Surrogate-model predictions for known or invented materials

Compound & Symmetry & Case & Method & Remark & Result \\
\hline
Sr4BSb3Te3S10O6 & P2 & F on Te's site, in the growth that favours it most & ML-r2SCAN with HSE06 band edges & further charges may be stable & formation energy with Fermi level in mid gap 1.26 eV \\
Cd2SiTe4 & I-42m & - & ML-r2SCAN and r2SCAN+rVV10 & - & static dielectric constant 10.4 \\
HoSb$_{3}$Se$_{6}$ & R-3m & migration of the selenium vacancy, ion charge: -2, path: the easiest & ML-r2SCAN+rVV10 on a learned potential's paths & - & migration barrier 1.06 eV \\
Y3TaO7 & Cmcm & - & ML-r²SCAN & - & bulk modulus 165 GPa \\
Ni (111) on X1 oxyorthosilicate-structured La$_{2}$SiO$_{5}$ (100) & - & - & ML-r2SCAN+rVV10 with HSE06 band edges & - & electron barrier 2.82 eV \\
In4PH4I5 & P-4 & - & ML-r2SCAN+rVV10 & - & hole mass 1.35 m_e \\
WCaKN$_{8}$Cl$_{9}$ & Cm & - & ML-r2SCAN+rVV10 & - & hole mass 9.9 m_e \\
LiBiO2 & P63/mmc & - & ML-r²SCAN & - & mean linear thermal expansion at 300 K 21.1 ppm/K \\
glassy Al$_{2}$O$_{3}$-MgO (molar ratio 43.9:56.1) & - & - & ML-r²SCAN & a learned potential made the glass & static dielectric constant 8.8 \\
Co$_{7}$Mn & Fm-3m & cobalt–manganese anti-site defect pair, charge: 0 & ML-r²SCAN & - & energy to exchange two nearby atoms -0.10 eV \\
Gd4Ti2SnO12 & R-3 & - & ML-r²SCAN & - & static dielectric constant 35.2 \\
Mn$_{2}$Pb$_{7}$Si$_{6}$O$_{21}$ & R-3 & sulfur replacing lead (S$_{Pb}$) & ML-r2SCAN with HSE06 band edges & further charges may be stable & transition level above valence band (0/-1) 2.43 eV \\
1L-InSe on a Pt (100) electrode & - & - & ML-r2SCAN+rVV10 & - & unrelaxed work of separation 1.39 J/m² \\
Mo$_{2}$P (dimolybdenum phosphide) & Pnma & (100) facet & ML-r²SCAN & - & surface energy 2.21 J/m² \\
glassy MgO-Al$_{2}$O$_{3}$-B$_{2}$O$_{3}$ (molar ratio 94.2:3.7:2.1) & - & - & ML-r2SCAN+rVV10 & a learned potential made the glass & Young's modulus 123 GPa \\
CuGa$_{2}$LaBaTe$_{4}$Se & Pnma & - & ML-r²SCAN & - & estimated band gap 0.86 eV \\
C$_{5}$Br$_{5}$CuN$_{4}$ & Pca2$_{1}$ & - & ML-r2SCAN+rVV10 & - & mean electron effective mass 6.7 electron masses \\
glassy HfO$_{2}$-SiO$_{2}$-Ta$_{2}$O$_{5}$ (molar ratio 72.7:20.3:7) & - & - & ML-r2SCAN with HSE06's shift & a learned potential made the glass; this method failed a lab check & estimated Tauc gap 5.19 eV \\
RhTc$_{3}$C & Cmcm & - & ML-r²SCAN & - & estimated band gap 0.00 eV \\
YLa$_{3}$K$_{4}$S$_{8}$ & P3$_{1}$ & neutral yttrium monovacancy (V$_{Y}$), Y-rich chemical potentials & ML-r2SCAN+rVV10 & - & formation energy 10.13 eV \\
glassy P$_{2}$O$_{5}$-TiO$_{2}$-SiO$_{2}$ (molar ratio 40.8:42.3:16.9) & - & - & ML-r²SCAN & a learned potential made the glass & static dielectric constant 8.6 \\
Ta$_{3}$Hf$_{2}$C$_{5}$ & C2/m & - & ML-r²SCAN & - & formation energy -0.89 eV per atom \\
Ga (010) on Sn-terminated 211 MAX-structured Zr$_{2}$SnC (0001) & - & - & ML-r2SCAN+rVV10 & this method failed a lab check & work of separation 1.86 J/m² \\
Ta$_{5}$Fe & Cmmm & (021) facet & ML-RPBE & - & adsorption energy of CO by RPBE -2.54 eV \\
F-43m BeTe(100) on P-3m1 La2O2S(0001), fit 3 & - & - & ML-r2SCAN+rVV10 with HSE06 band edges & - & valence offset (film less substrate) 2.21 eV \\
junction between Ga$_{0.5625}$In$_{0.4375}$As and In$_{0.125}$Al$_{0.1875}$Ga$_{0.6875}$As on a (001) In$_{0.0625}$Ga$_{0.9375}$As substrate & - & - & ML-HSE06 + SOC & this method failed a lab check & hole barrier from the first layer into the second 0.22 eV \\
β-Al1.5In0.5O3/β-AlGaO3 on β-Al1.5In0.25Ga0.25O3(001) & - & - & an ML model of a dielectric-dependent hybrid + SOC & this method failed a lab check & electron barrier from the first layer into the second 0.17 eV \\
Ba$_{2}$As$_{2}$Te$_{2}$S$_{3}$ & P-3m1 & - & ML-r2SCAN+rVV10 & - & shear modulus 22.1 GPa \\
MgSrCa & P3m1 & - & ML-r2SCAN, quasi-harmonic to first order & - & mean linear thermal expansion at 300 K by r2SCAN 20.0 10⁻⁶/K \\
amorphous Nb0.5Pu0.5O1.37N0.59 on GaN & - & - & ML-r2SCAN with hybrid band edges & a learned potential made the glass; this method failed a lab check & electron barrier 0.42 eV \\
AgSn2AsSe4S & Cmce & - & ML-HSE & - & estimated band gap 0.72 eV \\
Nb$_{38}$RuO$_{39}$ & Pmmm & - & ML-HSE & - & estimated band gap 0.00 eV \\